Surrogate-model predictions

barium tritelluride (001) (P-42₁m)/zinc gallium selenide (001) (I-4) by estimated r²SCAN+rVV10 -> work of separation 0.56 J m⁻²
Pm-3m YAg(100) on R-3m Bi2Se3(0001) by estimated r²SCAN+rVV10 (remark: this method failed a lab check: work of separation) -> work of separation 3.28 J m⁻²
ruthenium diselenide (100) (Pa-3)/ruthenium diphosphide (101) (Pnnm) by estimated r²SCAN+rVV10 -> work of separation 2.61 J m⁻²
CuAu(110) (P4/mmm)/gallium arsenide (111)A (F-43m) by estimated r²SCAN+rVV10 (remark: this method failed a lab check: work of separation) -> work of separation 1.47 J m⁻²
Pnma SrCaGe(001) on P42/mnm SnO2(100) by estimated r²SCAN+rVV10 -> work of separation 1.91 J m⁻²
F-43m TiCoSb(110) on I-42d CuGaSe2(101) by estimated r²SCAN+rVV10 -> work of separation 1.42 J m⁻²
copper(111) (Fm-3m)/ScNi₂(111) (Fd-3m) by estimated r²SCAN+rVV10 -> work of separation 3.94 J m⁻²
Ir₃Ge₇(110) (Im-3m)/YbHg(110) (Pm-3m) by estimated r²SCAN+rVV10 -> work of separation 2.41 J m⁻²
lanthanum fluorosulfide (001) (P4/nmm)/alumina(0001) (R-3c) by estimated r²SCAN+rVV10 -> work of separation 1.11 J m⁻²
SrTiN₂(001) (P4/nmm)/silicon disulfide (110) (Ibam) by estimated r²SCAN+rVV10 -> work of separation 0.32 J m⁻²
tin monoxide (001) (P4/nmm)/Na₂PtO₂(001) (Immm) by estimated r²SCAN+rVV10 -> work of separation 0.35 J m⁻²
Sb(0001) on V-ended V2AlC(0001) (211 MAX structure) by estimated r²SCAN+rVV10 (remark: this method has passed no lab check, and failed one on pairs that react) -> work of separation 2.22 J m⁻²
sodium(110) coating on ditantalum silicide (101) by estimated r²SCAN+rVV10 (remark: this method has passed no lab check, and failed one on pairs that react) -> work of separation 1.21 J m⁻²
P212121 ZnO2H2(001) on F-43m BAs(110) by estimated r²SCAN+rVV10 -> work of separation 1.89 J m⁻²
hafnium triselenide (101) (P2₁/m)/strontium metaniobate (010) (P2₁/c) by estimated r²SCAN+rVV10 -> work of separation 0.62 J m⁻²
hafnium diboride (11-20) (P6/mmm)/Sr₄P₂O(001) (I4/mmm) by estimated r²SCAN+rVV10 (remark: this method failed a lab check: work of separation) -> work of separation 1.6 J m⁻²
P63/mmc Hf2S(0001) on R-3m CdCl2(0001) by estimated r²SCAN+rVV10 (remark: this method failed a lab check: work of separation) -> work of separation 1.68 J m⁻²
Hf₃Si₂(100) (P4/mbm)/BaPd(010) (Cmcm) by estimated r²SCAN+rVV10 -> work of separation 1.67 J m⁻²
Cmcm CrB(010) on Fd-3m MgCu2(111) by estimated r²SCAN+rVV10 -> work of separation 3.65 J m⁻²
LaMg₃(111) (Fm-3m)/Sr₃P₂O₈(0001) (R-3m) by estimated r²SCAN+rVV10 (remark: this method failed a lab check: work of separation) -> work of separation 1.03 J m⁻²
SRO(100) (Pnma)/lanthanum indate (100) (Pnma) by estimated r²SCAN+rVV10 (remark: this method failed a lab check: work of separation) -> work of separation 3.02 J m⁻²
hafnium pentatelluride (010) (Cmcm)/Nb₂B₃(010) (Cmcm) by estimated r²SCAN+rVV10 -> work of separation 1.68 J m⁻²
GST124(0001) (R-3m)/zinc silicon nitride (010) (Pna2₁) by estimated r²SCAN+rVV10 -> work of separation 0.45 J m⁻²
I4/mcm Mo5Si3(100) on P42/mnm MoO2(001) by estimated r²SCAN+rVV10 -> work of separation 2.94 J m⁻²